Estimates, from a fitted model

Columns: ML-estimated band gap [electronvolts]; ML-estimated thermal conductivity [W m⁻¹ K⁻¹]; ML-estimated highest phonon frequency [cm^-1]; ML-estimated formation enthalpy [eV/at.]
AsZn2BiO6 3.04, 1.79, 868, -1.58
Na$_{2}$CeN$_{2}$ [P$\bar{3}$m1, #164] 1.79, 6.4, 535, -0.88
K6TbP3 1.09, 1.11, 265, -0.63
K$_{0.59}$Rb$_{0.41}$SnI$_{3}$ 1.73, 0.316, 129, -0.96
Li$_{0.1}$Na$_{0.9}$Si$_{2}$N$_{3}$ 5.50, 12.0, 1063, -1.24
ErBiMo2O9 2.83, 1.47, 921, -2.27
Eu$_{2}$Si$_{2}$ZnSe$_{6}$O 2.26, 1.14, 597, -1.51
Ca3V6Pb4O22 2.83, 1.70, 931, -2.37
LiAl$_{2}$F$_{7}$ 12.39, 6.4, 724, -3.79
Sb$_{1.85}$Bi$_{0.15}$Te$_{5}$ 0.40, 0.85, 177, -0.09
BiRhO$_{3}$ 1.03, 3.80, 619, -1.12
Zn$_{0.9}$Sr$_{0.1}$O 3.19, 6.5, 595, -1.91
Rb$_{3}$Ag$_{9}$(PSe$_{4}$)$_{4}$ 1.98, 0.319, 430, -0.40
CsAgZnS$_{2}$ 3.06, 0.59, 337, -0.93
Zn$_{3}$TeS$_{2}$ 2.75, 5.3, 314, -0.88
Rb$_{0.1}$K$_{0.9}$InTe$_{2}$ 1.78, 0.80, 186, -0.80
Ba$_{2}$ZnTeO$_{6}$ [I4/m, #87] 3.70, 2.86, 720, -2.35
B$_{3}$Sc$_{10}$Cl$_{3}$O$_{13}$ 3.97, 6.9, 1011, -3.29
YC$_{6}$N$_{9}$ 4.67, 6.2, 2526, 0.01
Be0.51Zn0.49O 5.22, 20.0, 811, -2.46
K0.99Rb0.01F2 3.10, 1.69, 481, -1.98
RuBC$_{2}$H$_{6}$Br$_{2}$N 2.60, 1.40, 3313, -0.42
CuGa$_{0.96}$Sn$_{0.04}$S$_{2}$ 2.38, 4.87, 370, -0.73
Ti$_{0.6}$Zr$_{0.4}$Se$_{2}$ 0.25, 2.86, 289, -1.31